ML-r2SCAN predicts that orthorhombic Nd₂BeBO₂ (Immm) (remark: 4f levels left out) has a predicted band gap E_g of 0.00 eV.
ML-r2SCAN predicts that monoclinic Ti₁₆C₅N₃ (Cm) has a predicted band gap E_g of 0.00 eV.
ML-r²SCAN+D3 predicts that triclinic Y₇H₂O₇F₅ (132) (P1̄) has an ionization potential of 5.64 eV.
ML-HSE06 gives orthorhombic SrTi₄Sn₃O₁₂ (Pna2₁) a predicted band gap E_g of 2.47 eV.
ML-r2SCAN predicts that orthorhombic Ta₂Mn₂FeIr₃ (Imm2) has a plasma energy ħω_p of 2.85 eV.
ML-r²SCAN+rVV10 predicts that the Nb₂CS₂/monolayer GaTe contact has a work per unit area to rigidly separate the interface of 0.27 J/m^2.
ML-HSE06 + spin-orbit coupling gives the Si₁₋ₓGeₓ (x = 0.78125)/Si₁₋ₓGeₓ (x = 0.28125) heterojunction, coherently strained to (001)-oriented GaAs (remark: this method failed a lab check) a valence band discontinuity ΔE_v (positive if higher in Si₀.₂₁₈₇₅Ge₀.₇₈₁₂₅) of 0.28 eV.
ML-r2SCAN gives the amorphous SiO₂/HfO₂ interface modified by an oxide layer of 75 at.% Li and 25 at.% Zr on a cation basis (remark: a learned potential made the glass; this method failed a lab check; the HfO2 is largely crystalline) a change in threshold voltage of -0.739 V.
ML-r²SCAN+rVV10 gives monoclinic C₅H₆N₄OS (P2₁/c) (remark: without LO-TO splitting) a highest Γ-point phonon frequency of 3338 cm⁻¹.
ML-r²SCAN+rVV10 predicts that triclinic TlFe₅Te₃S₅ (P1̄) has a B_0 of 20.7 GPa.
ML-r2SCAN predicts that orthorhombic Ba₂FeSbSe₅ (Pnma) has a high-frequency dielectric constant ε_∞ (r2SCAN) of 7.53.
ML-r2SCAN predicts that GaIr2 (Cm) has a plasma energy ħω_p of 4.04 eV.
ML-r2SCAN gives the (101) surface of Au2Bi3 (P21/m) an electron work function of 4.18 eV.
ML-r²SCAN+rVV10 predicts that trigonal K₆SrBr₈ (P3c1) has a formation enthalpy of -2.07 eV atom⁻¹.
ML-r2SCAN predicts that the Cr_Mn + Mn_Cr antisite pair in orthorhombic V₆Cr₅Mn (Immm) (charge: 0) has an energy cost of swapping two nearby atoms of -0.16 eV.
ML-r²SCAN+rVV10 with HSE06 band edges gives P42/nmc HfO2(100) on R-3 ZnSnF6(01-12) a valence band discontinuity ΔE_v (positive if higher in HfO₂) of 4.54 eV.
ML-r2SCAN gives triclinic Ga₂Al₃SeI₈Br (P1) a CBM effective mass of 1.25 m_e.
ML-r²SCAN+rVV10 predicts that melt-quenched amorphous Bi₂O₃-In₂O₃ (molar ratio 83:17) (remark: a learned potential made the glass) has an energy of formation ΔE_f of -1.35 eV atom⁻¹.
ML-HSE06 predicts that an arsenic substitutional on nitrogen in rock salt GdN (remark: further charges may be stable) has a (+/0) defect level above the top of the valence band of 0.14 eV.
ML-r²SCAN with HSE06 band edges predicts that O vacancy in Mg2BeO3 (P-3m1) (in the growth that favours it most) (remark: further charges may be stable) has a formation energy with the Fermi level at midgap of 1.26 eV.
ML-r²SCAN+rVV10 predicts that tetragonal ZrNiSiP (101) (P4/nmm) has a γ_surf of 2.00 J/m^2.
ML-r²SCAN+rVV10 gives melt-quenched amorphous In₀.₉₄Si₀.₀₆O₁.₂₁N₀.₂₁ (remark: a learned potential made the glass) a mass density (ρ) of 6.67 g cm⁻³.
ML-HSE06 predicts that the (010) surface of AsMg2FeO6 (Cmcm) (from the bulk band edges) has an ionization potential of 8.05 eV.
ML-r2SCAN gives orthorhombic HfFeSi₂NiP₉ (Imm2) a plasma energy ħω_p of 1.98 eV.
ML-r²SCAN+rVV10 gives LiAlO₂(100) covered by Tl(0001) (remark: this method failed a lab check) a W_sep of 0.35 J/m^2.
ML-r2SCAN predicts that amorphous As66La27Sc7 oxide (remark: a learned potential made the glass) has a per-atom formation energy of -2.46 eV atom⁻¹.
ML-r²SCAN+U gives LiMgMnMoO4 (P21) a predicted band gap E_g of 2.55 eV.
ML-r²SCAN+rVV10 predicts that Si18H12F4I2O2 (P-1) has a predicted band gap E_g of 1.92 eV.
ML-r2SCAN predicts that a dilute Bi solute in Fe (Fm-3m) has an E_sol relative to the pure solute element of 2.58 eV.
ML-r2SCAN gives the a-Al₂O₃–Rh₃Ir interface (remark: a learned potential made the glass; this method failed a lab check) an effective work function of 4.85 eV.
ML-r²SCAN+rVV10 with HSE06 band edges gives the AlAs(110) [F4̄3m]/CaF₂(111) [Fm3̄m] interface a valence band discontinuity ΔE_v (positive if higher in AlAs) of 5.83 eV.
ML-HSE06 predicts that orthorhombic NaDyTi₂O₆ (010) (Pmn2₁) (from the bulk band edges) (remark: 4f levels left out) has an ionization potential of 7.73 eV.